Within ML-r²SCAN + SOC, Rb2PdTeO [Imm2, #44] is found to have a magnitude of the conduction-band spin splitting of 16.3 meV.
Cs3RbZr2I4Br8 [C2, #5] was studied in ML-r²SCAN + SOC, where its magnitude of the conduction-band spin splitting equals 0.2 meV.
Within ML-r²SCAN + SOC, Cu3AuO2 [R-3m, #166] is found to have a magnitude of the conduction-band spin splitting of 0.0 meV.
Within ML-r²SCAN + SOC, MnGeBi4Te8 [P4/ncc, #130] is found to have a magnitude of the conduction-band spin splitting of 0.0 meV.
Within ML-r²SCAN + SOC, Ta6Nb4Ge5O35 [P-1, #2] is found to have a magnitude of the conduction-band spin splitting of 0.0 meV.
Within ML-r²SCAN + SOC, Ba4PuS6 [R-3c, #167] is found to have a magnitude of the conduction-band spin splitting of 0.0 meV.
Within ML-r²SCAN + SOC, KLiTiTe3 [C2/c, #15] is found to have a magnitude of the conduction-band spin splitting of 0.0 meV.
Within ML-r²SCAN + SOC, KSrLaCl6 [P-31c, #163] is found to have a magnitude of the conduction-band spin splitting of 0.0 meV.
Within ML-r²SCAN + SOC, K2Pt3S4 [Fmmm, #69] is found to have a magnitude of the conduction-band spin splitting of 0.0 meV.
Within ML-r²SCAN + SOC, BaAg2ZrSe3S [Fddd, #70] is found to have a magnitude of the conduction-band spin splitting of 0.0 meV.
Within ML-r²SCAN + SOC, CdBeSe2 [Pna2_1, #33] is found to have a magnitude of the conduction-band spin splitting of 0.0 meV.
Within ML-r²SCAN + SOC, Na2BaCd2O4 [C2/m] is found to have a magnitude of the conduction-band spin splitting of 0.0 meV.
Cs3Be2CaBr9 [P-3m1, #164] was studied in ML-r²SCAN + SOC, where its magnitude of the conduction-band spin splitting equals 0.0 meV.
Mg4Sb2S [I-42d, #122] was studied in ML-r²SCAN + SOC, where its magnitude of the conduction-band spin splitting equals 0.0 meV.
AsTeCl [P6_3mc, #186] was studied in ML-r²SCAN + SOC, where its magnitude of the conduction-band spin splitting equals 32.8 meV.
Mg2CaMoN4 [I-42m, #121] was studied in ML-r²SCAN + SOC, where its magnitude of the conduction-band spin splitting equals 0.1 meV.
Within ML-r²SCAN + SOC, BiYSe3 [R3m, #160] is found to have a magnitude of the conduction-band spin splitting of 147.8 meV.
Te2H7S2Nb3 [P-1] was studied in ML-r²SCAN + SOC, where its magnitude of the conduction-band spin splitting equals 0.0 meV.
Ru2Te2O9 [Fdd2, #43] was studied in ML-r²SCAN + SOC, where its magnitude of the conduction-band spin splitting equals 3.2 meV.
Within ML-r²SCAN + SOC, Cs2HgFBr3 [P2_1/m, #11] is found to have a magnitude of the conduction-band spin splitting of 0.0 meV.
Within ML-r²SCAN + SOC, ZrOSBr2 [P-1, #2] is found to have a magnitude of the conduction-band spin splitting of 0.0 meV.
ScAl3(BO3)4 [R32, #155] was studied in ML-r²SCAN + SOC, where its magnitude of the conduction-band spin splitting equals 0.6 meV.
Cs3InI2O4 [Pnma, #62] was studied in ML-r²SCAN + SOC, where its magnitude of the conduction-band spin splitting equals 0.0 meV.
Rb2RuGe3O9 [R3] was studied in ML-r²SCAN + SOC, where its magnitude of the conduction-band spin splitting equals 4.7 meV.
C4H4CdSb10 [Cc] was studied in ML-r²SCAN + SOC, where its magnitude of the conduction-band spin splitting equals 11.3 meV.
Within ML-r²SCAN + SOC, Rb2CdH4 [Pnma, #62] is found to have a magnitude of the conduction-band spin splitting of 0.0 meV.
Cs3KCa2Ce2O8 [P31m, #157] was studied in ML-r²SCAN + SOC, where its magnitude of the conduction-band spin splitting equals 1.0 meV.
NaIrF5 [C2/c] was studied in ML-r²SCAN + SOC, where its magnitude of the conduction-band spin splitting equals 0.0 meV.
Cs16Sr8SiSn7O32 [I-4, #82] was studied in ML-r²SCAN + SOC, where its magnitude of the conduction-band spin splitting equals 0.0 meV.
Sr2PH [Pm, #6] was studied in ML-r²SCAN + SOC, where its magnitude of the conduction-band spin splitting equals 0.1 meV.
RbK(OH)2 [I4/m] was studied in ML-r²SCAN + SOC, where its magnitude of the conduction-band spin splitting equals 0.0 meV.
Within ML-r²SCAN + SOC, CdZnSe2 [R3m, #160] is found to have a magnitude of the conduction-band spin splitting of 0.0 meV.